Machine-learning estimates for known or invented materials.

At the ML-r2SCAN and r2SCAN+rVV10 level, O₅Pb₃S in P6̄2m, hexagonal shows a highest polar longitudinal frequency of 1052 cm-1.
According to ML-r2SCAN+rVV10 and r2SCAN, Tm(OH)2Cl in P21/m has a highest polar longitudinal frequency of 3768 cm-1.
According to ML-r²SCAN, beryllium magnesium tin arsenide (BeMgSn₂As₄) in I4̄2m, tetragonal has a highest polar longitudinal frequency of 489 cm-1.
According to ML-r2SCAN+U and HSE06, Fe2InO5 in C2/c has a highest polar longitudinal frequency of 714 cm-1.
At the ML-r2SCAN+rVV10 and r2SCAN level, Cl₂₁Cu₈F₃Rb₁₆ in Pnma, orthorhombic shows a highest polar longitudinal frequency of 335 cm-1.
According to ML-r²SCAN, barium cadmium vanadium oxide (BaCdV₂O₇) in Pnma, orthorhombic has a highest polar longitudinal frequency of 997 cm-1.
According to ML-r2SCAN and r2SCAN+rVV10, C₁₂H₁₇NO₇ in C2, monoclinic has a highest polar longitudinal frequency of 3437 cm-1.
According to ML-r2SCAN and HSE06, B₂ClLaMg₂O₆ in P3, trigonal has a highest polar longitudinal frequency of 1417 cm-1.
At the ML-r²SCAN level, Al₂Mg₉S₂Se₇Te₃ in I4₁md, tetragonal shows a highest polar longitudinal frequency of 434 cm-1.
At the ML-r2SCAN+rVV10 and r2SCAN level, F₄S in P2₁2₁2₁, orthorhombic shows a highest polar longitudinal frequency of 965 cm-1.
According to ML-r²SCAN, cesium palladium hydride (Cs₂PdH₆) in Fm3̄m, cubic has a highest polar longitudinal frequency of 1788 cm-1.
According to ML-PBEsol+U, Ag3RuF7 in Cm has a highest polar longitudinal frequency of 614 cm-1.
According to ML-r2SCAN and r2SCAN+rVV10, magnesium radium calcium selenide (MgRa₂CaSe₄) in P2/m, monoclinic has a highest polar longitudinal frequency of 250 cm-1.
According to ML-r2SCAN+rVV10 and r2SCAN, LaSc₅Se₄Te₅ in P1̄, triclinic has a highest polar longitudinal frequency of 289 cm-1.
According to ML-r²SCAN, ClPr₃Si₂Te₈ in C2/c, monoclinic has a highest polar longitudinal frequency of 400 cm-1.
According to ML-r2SCAN+rVV10 and r2SCAN, TlHoTe2 in R-3m has a highest polar longitudinal frequency of 158 cm-1.